Estimates from a network trained on simulations for known or invented materials:

With ML-HSE06, we obtain for HfTeSe₄ (#71) a predicted E_gap of 0.86 eV.
Calculations on K6Al2SeF16 (P21/m) with ML-HSE06 yield a predicted E_gap of 6.22 eV.
With ML-HSE06, we obtain for RbYTe₂ (#194) a predicted E_gap of 2.05 eV.
Calculations on KSc2Se3 (P63/mmc) with ML-HSE06 yield a predicted E_gap of 0.00 eV.